Learned estimates of DFT results for real and hypothetical materials (not simulated directly).

ML-RPBE predicts that the (110) surface of As8Ni (No. 139) has a RPBE adsorption energy of H of 0.1 eV. ML-r2SCAN+rVV10 gives a-Si-Al-O-N (cation ratio Si:Al = 54:46, N/(N+O) = 0.07) (remark: a learned potential made the glass) a mass density (ρ) of 2.6 g/cm^3. ML-r2SCAN+rVV10 gives a-Si-Zr-O-N (cation ratio Si:Zr = 93:7, N/(N+O) = 0.06) (remark: a learned potential made the glass) a mass density (ρ) of 2.4 g/cm^3. ML-DFT (r2SCAN) predicts that a crystalline La/amorphous Al2O3 gate stack, with 2 O/nm² at the interface (remark: a learned potential made the glass; this method failed a lab check) has an EWF of 3.3 eV. ML-DFT (r2SCAN) predicts that Y8Sc4Ni6Pd3 (No. 10) has an estimated energy band gap of 0.0 eV. ML-DFT (r2SCAN) gives Dy2Ho2Ir3 (No. 166) a K_0 of 111 GPa. ML-HSE06 + SOC gives Al0.125Ga0.875As0.8125P0.1875/HgZnS (37.5% Hg), pseudomorphic on GaAs(001) (remark: this method failed a lab check) a conduction band offset ΔE_c (positive if lower in the first layer) of -0.7 eV. ML-DFT (r2SCAN) gives BaAs4 (No. 92) a total (electronic + ionic) dielectric constant of 15. ML-DFT (r2SCAN) predicts that La2OSeF2 (R-3m) has a m_e* of 1.7 m0. an ML model of the study of adsorption in HSE06 (starting from r2SCAN's structures) gives the (100) surface of BaIn8Ru7O32 (No. 13) a HSE06 adsorption energy of F of 1.1 eV. ML-HSE06 + SOC predicts that InAs0.125P0.875/In0.5625Al0.125Ga0.3125As on GaAs(001) (remark: this method failed a lab check) has a valence band offset ΔE_v (positive if lower in the second layer) of -0.3 eV. an ML model of a dielectric-dependent hybrid + SOC gives LaYO3/LaIn0.25Lu0.75O3, pseudomorphic on PbZr0.75Sn0.25O3(001) (remark: this method failed a lab check) a valence band offset ΔE_v (positive if lower in the second layer) of -0.3 eV. ML-r2SCAN+rVV10 predicts that Ga3AsS3 (R3m) (temperature: 300) has an isotope-pure κ_ph at T = 300 K, averaged over directions (BTE, r2SCAN) of 14 W/mK. ML-r2SCAN+rVV10 with HSE06 band edges predicts that the interface between Ir(111) and CaF2(111) (fluorite type) has an electron Schottky barrier of 4.6 eV. ML-r2SCAN+rVV10 predicts that P63/mmc Mg(10-11) on I-42d CuGaS2(110), fit 2 (remark: this method failed a lab check) has an ideal work of separation of 1.1 J/m^2. ML-r2SCAN with HSE06 band edges predicts that an interstitial Al atom in P2Te2O9 (No. 9) (defect formation energy minimized over growth conditions) (remark: further charges may be stable) has a formation energy (E_F = E_g/2) of 3.1 eV.